# A fitted model's guesses for possibly hypothetical materials (not calculations)

When the (011) surface of Si4Sn2Ge2Te5Se5 [P2] (from the bulk band edges) is calculated with ML-DFT-HSE06, the ionization potential is 5.30 eV. When the stannite CZTS (001) surface (from the bulk band edges) is calculated with ML-DFT-r2SCAN, the ionization potential is 4.85 eV. We ran ML-DFT-HSE06 on the (001) surface of LuO(OH) [P21/m] (from the bulk band edges) and found that its ionization potential is 5.34 eV. When the monoclinic ThAg2K2Te4 (10-1) surface [C2/m, no. 12] (from the bulk band edges) is calculated with ML-DFT-HSE06, the ionization potential is 4.38 eV. We ran ML-DFT-HSE06 on the monoclinic Bi3AsTe3S3 (100) surface [Cm, no. 8] (from the bulk band edges) and found that its ionization potential is 5.22 eV. When a (210)-oriented surface of orthorhombic magnesium orthogermanate (Mg2GeO4) [Pnma, no. 62] (from the bulk band edges) is calculated with ML-DFT-HSE06, the ionization potential is 8.54 eV. We ran ML-DFT-HSE06 on the tetragonal Ni3CuO4 (110) surface [I4/mmm, no. 139] (from the bulk band edges) and found that its ionization potential is 5.32 eV. When the orthorhombic Cs6Te5S10 (001) surface [P2_12_12_1, no. 19] (from the bulk band edges) is calculated with ML-DFT-HSE06, the ionization potential is 4.60 eV.